These calculated values have been blurred a little, so none is exact

approximate HSE06 predicts that As on Ge's site next to F on O's site in rutile GeO2 has a transition level below conduction band (+2/0) of 1.39 eV. approximate HSE06 gives a Zr_Y substitution beside Si replacing an Y atom in cubic Y2O3 (Ia-3) a transition level below conduction band (0/-1) of 0.47 eV. approximate HSE06 gives Ca on Hf's site next to interstitial Cu in monoclinic HfO2 a charge transition level (-1/-3) below the conduction band minimum of 0.33 eV. approximate HSE06 gives Ga vacancy in beta-Ga2O3 (C2/m) (remark: v_Ga(+1) can rearrange into a lower defect; the host may rearrange around v_Ga(+1); v_Ga can rearrange into a lower defect) a +1/-1 transition level relative to the CBM (downward) of 2.46 eV.